Surrogate-model predictions

α-quartz SiO2, 1NN complex of the Na interstitial with the Sc_Si substitutional defect / ML-HSE06 / binding energy with the Fermi level at mid-gap 1.32 eV
monoclinic ZrO2 (P21/c), Ca on Zr's site next to interstitial O / surrogate HSE06 (remark: shallow levels aren't counted) / transition level above valence band (0/-2) 1.7 eV